Compound & Symmetry & Theory & 589 nm birefringence \\
\hline
BaFePt2F8 & I41/a, no. 88 & ML-r²SCAN+U shifted to the HSE06 gap & 0.126 \\
InF3 & R-3c, no. 167 & ML-r²SCAN shifted to the HSE06 gap & 0.0056 \\
Se13H15BrF4O2 & Cc, no. 9 & ML-r²SCAN+rVV10 shifted to the HSE06 gap & 0.30 \\
Sr2MgTeO6 & Cmc21, no. 36 & ML-r²SCAN shifted to the HSE06 gap & 0.0174 \\
FrPaOCl4 & C2/m & ML-r²SCAN+rVV10 shifted to the HSE06 gap & 0.075 \\
Ca4SiSe5 & I4, no. 79 & ML-r²SCAN+rVV10 shifted to the HSE06 gap & 0.067 \\
Cu2ZnSiS4 & I-42m & ML-r²SCAN shifted to the HSE06 gap & 0.087 \\
P2S3 & P-1, no. 2 & ML-r²SCAN+rVV10 shifted to the HSE06 gap & 0.34 \\
UCCl10 & P-1, no. 2 & ML-r²SCAN+rVV10 shifted to the HSE06 gap & 0.116 \\
AgScTe2 & R3m, no. 160 & ML-r²SCAN shifted to the HSE06 gap with spin–orbit coupling & 0.250 \\
Y3Zn2FeO8 & P-1 & ML-r²SCAN shifted to the HSE06 gap & 0.069 \\
LaP3O9 & Cc & an ML model of an independent-particle absorption spectrum (r²SCAN, shifted to HSE06's gap) & 0.0165 \\
P5H9KO2 & P21/c & ML-r²SCAN+rVV10 shifted to the HSE06 gap & 0.141 \\
YF3 & P6/mmm & ML-r²SCAN shifted to the HSE06 gap & 0.0129 \\
ErMg3TlAg2Te6 & Pm, no. 6 & ML-r²SCAN+rVV10 shifted to the HSE06 gap & 0.223 \\
AgAs & P21/c & ML-r²SCAN shifted to the HSE06 gap & 0.75 \\